Estimated by a model fitted to DFT

surrogate r2SCAN+rVV10 predicts that the Zn(0001)–MgSiN$_2$(100) (β-NaFeO2 structure) interface (remark: this method failed its lab check) has a work of separation (WoS) of 1.4 J/m2. surrogate r2SCAN+rVV10 predicts that the Be(0001)–KCl(110) (rock salt structure) interface (remark: this method failed a lab check: a work of adhesion's change between two substrates) has a work of separation (WoS) of 0.37 J/m2. surrogate r2SCAN+rVV10 predicts that TaMoN(001) on a BaAg$_2$(112) substrate has a work of interfacial separation of 1.2 J/m2. surrogate r2SCAN+rVV10 gives Pm-3n Nb3Pt(100) on Im-3m Mo(100) a work of interfacial separation of 4.95 J/m2. surrogate r2SCAN+rVV10 gives MgO$_2$H$_2$(0001) on a PbBr$_2$(001) substrate a work of interfacial separation of 0.24 J/m2. surrogate r2SCAN+rVV10 gives Fm-3m Pd(100) on Cmmm BiTi8O7(010) a work of interfacial separation of 3.36 J/m2. surrogate r2SCAN+rVV10 gives Pb(111) on a PtSe$_2$(0001) substrate a work of interfacial separation of 0.62 J/m2. surrogate r2SCAN+rVV10 predicts that the Ni(001)–Ni$_2$B(112) (CuAl2 structure) interface (remark: this method has passed no lab check, and failed one on pairs that react) has a work of separation (WoS) of 4.43 J/m2. surrogate r2SCAN+rVV10 gives CdAs$_2$(110) on a Si$_2$N$_2$O(100) substrate a work of interfacial separation of 1.6 J/m2. surrogate r2SCAN+rVV10 predicts that ThN(100) on a Pb$_2$OClF(010) substrate (remark: this method failed a lab check: work of separation) has a work of interfacial separation of 0.78 J/m2. surrogate r2SCAN+rVV10 predicts that YNi$_2$(100) on an YAg(100) substrate has a work of interfacial separation of 3.08 J/m2. surrogate r2SCAN+rVV10 predicts that the Ce(111)–Si$_3$N$_4$(0001) (β-silicon nitride structure) interface (remark: this method failed its lab check) has a work of separation (WoS) of 2.83 J/m2.